Predictions of a model fitted to DFT for known or invented materials (not simulated directly).

ML-r2SCAN+rVV10 with HSE06 band edges gives P-3m1 SrMg2Sb2(0001) on P-4m2 AlInP2(100) [zincblende (110)] a VBO (SrMg2Sb2 relative to AlInP2) of 0.5 eV.

ML-r2SCAN+rVV10 with HSE06 band edges predicts that Amm2 KNbO3(010) on P213 ZrOS(110) has a VBO (KNbO3 relative to ZrOS) of -2.1 eV.

ML-r2SCAN+rVV10 with HSE06 band edges gives orthorhombic SrBi2Ta2O9(100)/cubic AlAs(110) a VBO (SrBi2Ta2O9 relative to AlAs) of -2.6 eV.

ML-r2SCAN+rVV10 with HSE06 band edges predicts that Pbcn MgTe2O5(001) on F-43m CdS(110) has a VBO (MgTe2O5 relative to CdS) of 0.6 eV.

ML-r2SCAN+rVV10 with HSE06 band edges gives cubic AlSb(110)/rhombohedral InBO3(10-14) a VBO (AlSb relative to InBO3) of 3.6 eV.

ML-r2SCAN+rVV10 with HSE06 band edges predicts that tetragonal CuAlSe2(110)/trigonal HfSe2(0001) has a VBO (CuAlSe2 relative to HfSe2) of -0.1 eV.

ML-r2SCAN+rVV10 with HSE06 band edges predicts that cubic InP(110)/monoclinic HfSe3(001) has a VBO (InP relative to HfSe3) of 0.2 eV.

ML-r2SCAN+rVV10 with HSE06 band edges predicts that P21/m V2O5(001) on R-3m MgCN2(01-12) has a VBO (V2O5 relative to MgCN2) of -2.2 eV.

ML-r2SCAN+rVV10 with HSE06 band edges gives cubic CaO(100)/cubic SrTe(100) a VBO (CaO relative to SrTe) of -1.5 eV.

ML-r2SCAN+rVV10 with HSE06 band edges predicts that orthorhombic GdGaO3(100)/tetragonal CuInSe2(101) (remark: 4f levels left out) has a VBO (GdGaO3 relative to CuInSe2) of -3.0 eV.

ML-r2SCAN+rVV10 with HSE06 band edges predicts that orthorhombic ScAlN2(100) [wurtzite (11-20)]/hexagonal ZnO(11-20) has a VBO (ScAlN2 relative to ZnO) of 0.9 eV.

ML-r2SCAN+rVV10 with HSE06 band edges gives trigonal AgScSe2(10-10)/tetragonal InGaP2(100) [zincblende (110)] a VBO (AgScSe2 relative to InGaP2) of 0.2 eV.

ML-r2SCAN+rVV10 with HSE06 band edges predicts that Fm-3m ZrO2(111) on Cmcm CaPtO3(110) has a VBO (ZrO2 relative to CaPtO3) of -1.4 eV.

ML-r2SCAN+rVV10 with HSE06 band edges predicts that monoclinic HfSe3(001)/tetragonal Rb2CaH4(001) has a VBO (HfSe3 relative to Rb2CaH4) of -0.1 eV.

ML-r2SCAN+rVV10 with HSE06 band edges predicts that orthorhombic Y3TaO7(010)/Ag3NbSe4(110) [P-43m] has a VBO (Y3TaO7 relative to Ag3NbSe4) of -1.9 eV.

ML-r2SCAN+rVV10 with HSE06 band edges gives hexagonal GaN(10-10)/cubic CdTe(110) a VBO (GaN relative to CdTe) of -1.1 eV.

ML-r2SCAN+rVV10 with HSE06 band edges gives trigonal Ge3N4(10-10)/rhombohedral GeSb2Te4(0001) a VBO (Ge3N4 relative to GeSb2Te4) of -1.4 eV.

ML-r2SCAN+rVV10 with HSE06 band edges gives monoclinic Y2SiO5(10-1)/cubic LiBr(110), lattice match 3 a VBO (Y2SiO5 relative to LiBr) of -1.0 eV.

ML-r2SCAN+rVV10 with HSE06 band edges gives cubic K2SiF6(111)/tetragonal SnO2(100) a VBO (K2SiF6 relative to SnO2) of -0.8 eV.

ML-r2SCAN+rVV10 with HSE06 band edges predicts that orthorhombic Al4CO4(010)/tetragonal ZrGeO4(001) has a VBO (Al4CO4 relative to ZrGeO4) of 1.0 eV.

ML-r2SCAN+rVV10 with HSE06 band edges predicts that R-3c AlF3(0001) on Pm-3m BaSnO3(100) has a VBO (AlF3 relative to BaSnO3) of -4.9 eV.

ML-r2SCAN+rVV10 with HSE06 band edges predicts that cubic NaBr(100)/cubic ZnS(110), lattice match 2 has a VBO (NaBr relative to ZnS) of -0.9 eV.

ML-r2SCAN+rVV10 with HSE06 band edges gives tetragonal SnO2(100)/monoclinic V2O5(001) a VBO (SnO2 relative to V2O5) of 0.8 eV.

ML-r2SCAN+rVV10 with HSE06 band edges predicts that rhombohedral SrZrN2(10-14)/orthorhombic TcP3(100) has a VBO (SrZrN2 relative to TcP3) of -0.4 eV.

ML-r2SCAN+rVV10 with HSE06 band edges gives tetragonal Na2HgO2(001)/orthorhombic Rb2PtS2(001) a VBO (Na2HgO2 relative to Rb2PtS2) of -1.4 eV.

ML-r2SCAN+rVV10 with HSE06 band edges gives I-42d CuAlS2(110) on P-3m1 BaMg2Sb2(0001) a VBO (CuAlS2 relative to BaMg2Sb2) of -0.9 eV.

ML-r2SCAN+rVV10 with HSE06 band edges predicts that monoclinic BiO2(100)/tetragonal ZnIn2Te4(100) has a VBO (BiO2 relative to ZnIn2Te4) of -0.5 eV.

ML-r2SCAN+rVV10 with HSE06 band edges gives R-3 ZnGeO3(0001) on Pnma LaGaO3(110) a VBO (ZnGeO3 relative to LaGaO3) of -0.1 eV.

ML-r2SCAN+rVV10 with HSE06 band edges predicts that R-3m Ba2PCl(0001) on R-3m Ba2NF(10-14) has a VBO (Ba2PCl relative to Ba2NF) of -0.5 eV.

ML-r2SCAN+rVV10 with HSE06 band edges gives cubic InP(100)/orthorhombic NdRhO3(011) (remark: 4f levels left out) a VBO (InP relative to NdRhO3) of 0.6 eV.

ML-r2SCAN+rVV10 with HSE06 band edges predicts that tetragonal BaHfN2(001)/orthorhombic BaCu2Se2(001) has a VBO (BaHfN2 relative to BaCu2Se2) of -0.1 eV.

ML-r2SCAN+rVV10 with HSE06 band edges gives rhombohedral MgTiO3(0001)/hexagonal CdSe(11-20), lattice match 3 a VBO (MgTiO3 relative to CdSe) of -1.7 eV.